Estimates for ideal, clean interfaces

ML-estimated r²SCAN+rVV10 gives I4/m Nb5Te4(110) on F-43m TaRuSb(110) (remark: this method failed a lab check: work of separation) a work of separation (WoS) of 1.5 J/m^2.
ML-estimated r²SCAN+rVV10 gives Fm-3m Ir(110) on P6422 TaSi2(0001) a work of separation (WoS) of 5.39 J/m^2.
ML-estimated r²SCAN+rVV10 predicts that Ga(010) on WC-ended W2C(110) (ζ-Fe2N structure) (remark: this method has passed no lab check, and failed one on pairs that react) has an interfacial cleavage energy of 2.96 J/m^2.
ML-estimated r²SCAN+rVV10 predicts that MnPt(001) (P4/mmm)/ZrAl₃(101) (I4/mmm) has a work of separation (WoS) of 3.45 J/m^2.
ML-estimated r²SCAN+rVV10 gives ZrO₂(110) (Fm3̄m)/Bi₄Ge₃O₁₂(110) (I4̄3d) a work of separation (WoS) of 1.93 J/m^2.
ML-estimated r²SCAN+rVV10 gives TiSi₂(010) (Cmcm)/Sn(101) (I4₁/amd) a work of separation (WoS) of 2.01 J/m^2.
ML-estimated r²SCAN+rVV10 predicts that PdHg(101) (P4/mmm)/LaBi(100) (Fm3̄m) has a work of separation (WoS) of 1.34 J/m^2.
ML-estimated r²SCAN+rVV10 predicts that NiB(111) (Cmcm)/TbMg(110) (Pm3̄m) has a work of separation (WoS) of 3.02 J/m^2.
ML-estimated r²SCAN+rVV10 gives AlB₂(0001) (P6/mmm)/Ta₅N₆(0001) (P6₃/mcm) a work of separation (WoS) of 3.46 J/m^2.
ML-estimated r²SCAN+rVV10 predicts that Ta₄AlC₃(0001) (P6₃/mmc)/Cr₂AlC(101̄0) (P6₃/mmc) has a work of separation (WoS) of 3.11 J/m^2.
ML-estimated r²SCAN+rVV10 gives Hf₃Si₂(110) (P4/mbm)/Ta₆S(001) (C2/c) a work of separation (WoS) of 4.53 J/m^2.
ML-estimated r²SCAN+rVV10 predicts that Sr₃P₄(110) (Fdd2)/SiSe₂(010) (Ibam) has a work of separation (WoS) of 0.41 J/m^2.
ML-estimated r²SCAN+rVV10 predicts that Sr₂Ru₃O₁₀(101̄) (C2/m)/CoAsS(100) (Pca2₁) (remark: this method failed a lab check: work of separation) has a work of separation (WoS) of 1.88 J/m^2.
ML-estimated r²SCAN+rVV10 gives I41md TaAs(001) on P4/nmm TaMoN(001) a work of separation (WoS) of 3.01 J/m^2.
ML-estimated r²SCAN+rVV10 gives In(001) (I4/mmm)/PdCu₃(111) (Pm3̄m) a work of separation (WoS) of 2.29 J/m^2.
ML-estimated r²SCAN+rVV10 gives Si₂CN₄(100) (Aea2)/NiF₂(100) (P4₂/mnm) a work of separation (WoS) of 1.33 J/m^2.
ML-estimated r²SCAN+rVV10 gives Sr₃SnO(100) (Pm3̄m)/PaAs(100) (Fm3̄m) a work of separation (WoS) of 1.12 J/m^2.
ML-estimated r²SCAN+rVV10 predicts that Bi(0001) on O-ended PtCoO2(0001) (delafossite structure) (remark: this method has passed no lab check, and failed one on pairs that react) has an interfacial cleavage energy of 1.51 J/m^2.
ML-estimated r²SCAN+rVV10 gives Pnma MoGe2(100) on Pmmn Cu3Al(001) a work of separation (WoS) of 2.81 J/m^2.
ML-estimated r²SCAN+rVV10 predicts that CaS(100) (Fm3̄m)/Cu₂CdSnS₄(001) (I4̄2m) has a work of separation (WoS) of 0.72 J/m^2.
ML-estimated r²SCAN+rVV10 predicts that Ta(110) on Ca-terminated orthorhombic perovskite-structured CaZrO₃(010) (remark: this method failed a lab check: a work of adhesion's change between two substrates) has an interfacial cleavage energy of 1.68 J/m^2.
ML-estimated r²SCAN+rVV10 predicts that Ti₂AlC(0001) (P6₃/mmc)/AlInP₂(100) (P4̄m2) [zincblende (110)] (remark: this method failed a lab check: work of separation) has a work of separation (WoS) of 3.02 J/m^2.
ML-estimated r²SCAN+rVV10 gives SnO(001) (P4/nmm)/SrWO₄(001) (I4₁/a) a work of separation (WoS) of 0.45 J/m^2.
ML-estimated r²SCAN+rVV10 predicts that Mo₅Si₃(110) (I4/mcm)/Mo₅Ge₃(110) (I4/mcm) has a work of separation (WoS) of 5.4 J/m^2.
ML-estimated r²SCAN+rVV10 predicts that AuSn₄(110) (Ccce)/FeCo(110) (Pm3̄m) has a work of separation (WoS) of 2.73 J/m^2.
ML-estimated r²SCAN+rVV10 predicts that Pd(110) (Fm3̄m)/BaMg₂As₂(0001) (P3̄m1) (remark: this method failed a lab check: work of separation) has a work of separation (WoS) of 2.8 J/m^2.
ML-estimated r²SCAN+rVV10 gives ZrAl₃(001) (I4/mmm)/Ca(110) (Fm3̄m) a work of separation (WoS) of 1.65 J/m^2.
ML-estimated r²SCAN+rVV10 predicts that YPt₃(110) (Pm3̄m)/Bi₂O₂Se(112) (I4/mmm) (remark: this method failed a lab check: work of separation) has a work of separation (WoS) of 2.13 J/m^2.
ML-estimated r²SCAN+rVV10 gives I41/amd HfSiO4(100) on R-3m TlErS2(0001) a work of separation (WoS) of 0.24 J/m^2.
ML-estimated r²SCAN+rVV10 predicts that MgAg(110) (Pm3̄m)/BeS(100) (F4̄3m) (remark: this method failed a lab check: work of separation) has a work of separation (WoS) of 1.09 J/m^2.
ML-estimated r²SCAN+rVV10 gives In(101) on SiC(101̄0) (4H type) (remark: this method failed its lab check) an interfacial cleavage energy of 2.12 J/m^2.
ML-estimated r²SCAN+rVV10 gives Na₂Se(111) (Fm3̄m)/BaWO₄(001) (I4₁/a) a work of separation (WoS) of 0.44 J/m^2.